film of InN(11-20) on AgGaS2(110) / ML-r²SCAN+rVV10 (remark: this method failed a lab check) / work of separation (WoS): 1.10 J/m2
film of TiSi2(010) [Fddd] on CoGe(110) / ML-r²SCAN+rVV10 (remark: this method failed a lab check) / work of separation (WoS): 3.50 J/m2
film of IrO2(110) on NiMnSb(100) / ML-r²SCAN+rVV10 (remark: this method failed a lab check) / work of separation (WoS): 3.03 J/m2
Pm-3m FeCo(110) on I41/a SrAu2O4(112) / ML-r²SCAN+rVV10 (remark: this method failed a lab check) / work of separation (WoS): 3.74 J/m2
film of ZrW2(111) on Sr2NI(0001) / ML-r²SCAN+rVV10 (remark: this method failed a lab check) / work of separation (WoS): 0.81 J/m2
film of KCuO2(010) on Pd4Se(110) / ML-r²SCAN+rVV10 (remark: this method failed a lab check) / work of separation (WoS): 1.18 J/m2
Fm-3m SrTe(100) on Pnma Ru2Si(100) / ML-r²SCAN+rVV10 (remark: this method failed a lab check) / work of separation (WoS): 1.79 J/m2
film of Co2Si(100) on Nb3B2(100), lattice match 4 / ML-r²SCAN+rVV10 (remark: this method failed a lab check) / work of separation (WoS): 5.88 J/m2